A fitted model's guesses (not first-principles results):

Q: What does ML-r2SCAN give for AgC2O3N2H3 [P21/m]?
A: The transverse sound speed is 1.79 km/s.

Q: What does ML-r2SCAN give for As7Fe4Ni8Np2 [Pm]?
A: The transverse sound speed is 2.45 km/s.